Calculated results with some random noise added

Formula  System  Method  Remark  E_bind (isolated defects minus complex) for Fermi level at the host's own trapped hole's level [eV]
baddeleyite-type HfO2  Mg–Ca defect pair (Mg(Hf)–Ca(Hf))  approximate HSE06  the host may rearrange around Ca_Hf–Mg_Hf(0); the host may rearrange around Ca_Hf(0); the host may rearrange around Mg_Hf(+2)  0.54